Within ML-r2SCAN+rVV10, CsSbP2S6 in P2_1 is found to have a shear modulus of 9.3 GPa.

Na6Ni9(PO4)8 in P-1 was studied in ML-r2SCAN+U, where its shear modulus equals 46.1 GPa.

a-Te-Sc-Na-O (cation ratio Te:Sc:Na = 49:30:21) was studied in ML-r2SCAN (remark: a learned potential made the glass), where its static relative permittivity equals 15.4.

Sc3Lu2Cs2BSe10 in P-1 was studied in ML-r2SCAN and r2SCAN+rVV10, where its static k value equals 12.2.